crystal & space group & method & result \\
\hline
Rb4Nb6Br9Cl9 & P312 & ML-DFT-r2SCAN & high-frequency dielectric constant ε$_∞$ 4.25 \\
Mg2GeTe2Se2 & C2 & ML-DFT-r2SCAN & electronic contribution to the dielectric constant from r2SCAN 6.36 \\
LiAl(SbO$_4$)(OH) & P$\bar{1}$ & ML-DFT-r2SCAN & high-frequency dielectric constant ε$_∞$ 3.24 \\
Lu$_2$MgZnPd$_3$S$_8$ & P$\bar{1}$ & ML-DFT-HSE06 & high-frequency dielectric constant ε$_∞$ 7.49 \\
Rb$_9$Y$_4$Sc$_2$Tl$_3$F$_{36}$ & P$\bar{1}$ & ML-DFT-r2SCAN & high-frequency dielectric constant ε$_∞$ 2.23 \\
Ba$_{16}$AsO$_{15}$ & Im$\bar{3}$m & ML-DFT-r2SCAN & electronic contribution to the dielectric constant from r2SCAN 4.65 \\
MoAsO4 & Cmcm & ML-DFT-HSE06 & high-frequency dielectric constant ε$_∞$ 4.30 \\
CaWO3 & Cc & ML-DFT-r2SCAN & electronic contribution to the dielectric constant from r2SCAN 9.0 \\
RbSnBr2F & P21/m & ML-DFT-r2SCAN & electronic contribution to the dielectric constant from r2SCAN 3.38 \\
GaGe$_3$Se$_3$S$_9$ & P4$_2$/m & ML-DFT-r2SCAN & electronic contribution to the dielectric constant from r2SCAN 5.27 \\
Ra6Y2Al4O15 & Cc & ML-DFT-r2SCAN & high-frequency dielectric constant ε$_∞$ 3.63 \\
Rb$_3$Sb$_4$ & Fdd2 & ML-DFT-r2SCAN & electronic contribution to the dielectric constant from r2SCAN 7.29 \\
LiPr$_2$TaO$_6$ & P2$_1$/c & ML-r²SCANh & high-frequency dielectric constant ε$_∞$ 4.12 \\
CsGd$_3$H$_2$Se$_3$O$_3$ & P$\bar{1}$ & ML-r²SCANh & high-frequency dielectric constant ε$_∞$ 4.47 \\
BeCd$_4$S$_5$ & R3m & ML-r²SCAN and r²SCAN+rVV10 & high-frequency dielectric constant ε$_∞$ 5.42 \\
CsBaNi$_2$Mg$_7$Al$_9$N$_{16}$ & P1 & ML-DFT-r2SCAN & electronic contribution to the dielectric constant from r2SCAN 5.43 \\
CdON3H6Br3 & C2/c, monoclinic & ML-DFT-HSE06 & high-frequency dielectric constant ε$_∞$ 3.01 \\
Nd$_8$Cr$_7$RuO$_{24}$ & P$\bar{1}$ & ML-DFT-HSE06 & high-frequency dielectric constant ε$_∞$ 5.16 \\
Al$_3$O$_4$N$_2$H$_2$ & I$\bar{4}$2m & ML-DFT-r2SCAN & high-frequency dielectric constant ε$_∞$ 2.77 \\
GaB$_2$P$_3$ & Cc & ML-DFT-HSE06 & high-frequency dielectric constant ε$_∞$ 9.2 \\
Rb3Y2ScO6 & C2/m & ML-DFT-r2SCAN & high-frequency dielectric constant ε$_∞$ 3.56 \\
In$_2$CoH$_{20}$C$_{26}$N$_6$Cl$_2$ & P$\bar{1}$ & ML-DFT-HSE06 & high-frequency dielectric constant ε$_∞$ 3.12 \\
TlLaMo$_2$O$_8$ & I$\bar{4}$ & ML-DFT-r2SCAN & electronic contribution to the dielectric constant from r2SCAN 4.38 \\
Pd2OBr2 & I41/amd & ML-DFT-r2SCAN & high-frequency dielectric constant ε$_∞$ 6.54 \\
Gd$_3$GaO$_6$ & Cmc2$_1$ & ML-DFT-HSE06 & high-frequency dielectric constant ε$_∞$ 3.82 \\
RbKAgTeBr & P2$_1$ & ML-DFT-r2SCAN & electronic contribution to the dielectric constant from r2SCAN 4.27 \\
BiCuF$_6$ & R$\bar{3}$ & ML-DFT-HSE06 & high-frequency dielectric constant ε$_∞$ 3.94 \\
C$_9$H$_{13}$N$_5$S$_2$ & P$\bar{1}$ & ML-DFT-HSE06 & high-frequency dielectric constant ε$_∞$ 3.04 \\
YScNi$_2$Sb$_2$ & Pm & ML-DFT-r2SCAN & electronic contribution to the dielectric constant from r2SCAN 17.5 \\
Sr$_2$TiSiO$_6$ & C2 & ML-DFT-HSE06 & high-frequency dielectric constant ε$_∞$ 3.88 \\
LiBGeSe$_4$ & I$\bar{4}$ & ML-DFT-r2SCAN & high-frequency dielectric constant ε$_∞$ 6.38 \\
La3NiBiS7 & P63 & ML-r²SCAN and HSE06 & high-frequency dielectric constant ε$_∞$ 7.10 \\